Calculated results with some random noise added

approximate HSE06 gives the Cl–vacancy complex (Cl_C–v_C) in 4H-silicon carbide (remark: Cl_C–v_C(-1) has rearranged away from the named sites) a pairing energy (Cl_C⁰ + v_C⁻ -> (Cl_C-v_C)⁻, positive means attraction) of 2.81 eV.

approximate HSE06 predicts that the Li–Li complex (Li_Al–Li_Al) in aluminum nitride (AlN) (remark: Li_Al–Li_Al can rearrange into a lower defect) has a pairing energy (Fermi energy at mid-gap, positive means attraction) of -1.55 eV.

approximate HSE06 gives the N–Ni complex (N_Si–Niᵢ) in silicon (Si) (remark: the host may rearrange around N_Si–Ni_i(0); the host may rearrange around N_Si–Ni_i(-1)) a (0/−) defect level above the top of the valence band of 0.57 eV.

approximate HSE06 gives the Si–vacancy complex (Si_In–v_In) in CuAu-I ordered In₀.₅Ga₀.₅As (alloy in an ordered configuration) a (−/2−) defect level above the top of the valence band of -0.12 eV.

approximate HSE06 gives the Al–Li complex (Al_Ga–Liᵢ) in monoclinic gallium oxide a pairing energy (Fermi energy at mid-gap, positive means attraction) of -0.01 eV.

approximate HSE06 gives the N–Y complex (N_O–Y_Zr) in ordered Hf₀.₅Zr₀.₅O₂ (Pc) (alloy in an ordered configuration) a (+/0) defect level above the top of the valence band of 1.73 eV.

approximate HSE06 gives the C–Zn complex (C_N–Zn_Ga) in gallium nitride (GaN) a pairing energy (C_N⁻ + Zn_Ga⁻ -> (C_N-Zn_Ga)²⁻, positive means attraction) of -0.74 eV.

approximate r2SCAN gives Ag diffusing interstitially in cadmium telluride (CdTe) (charge state +1) an E_mig for 3D diffusion of 0.17 eV.